Machine-learning estimates for real and hypothetical materials (not calculations).

Al(110)/Gd2Ti2O7(110) interface / ML-r2SCAN+rVV10 (remark: this method failed a lab check) / work of separation: 0.98 J/m²
Lu2S (space group No. 194), (11-20) facet / ML-r2SCAN+rVV10 / work function: 3.27 eV
FeTl2Se3S (space group No. 194) / ML-r2SCAN+rVV10 / estimated band gap: 0.00 eV
Pd2B contact to GaN(0001) / ML-DFT (r2SCAN) / interface energy: 1.26 J/m²